Estimated by a model fitted to DFT

When a Fe-on-Zr substitution neighboring interstitial F in HfZrO4 (HZO) (space group Pc) (chemically ordered alloy) is calculated with ML-HSE06 (remark: shallow levels aren't counted), the (-4/-5) transition level above the valence band is 5.46 eV.
When vanadium migration by the interstitial mechanism in ZrO2 (space group P21/c) (monoclinic, charge +3) is calculated with ML-r²SCAN, the migration barrier is 2.33 eV.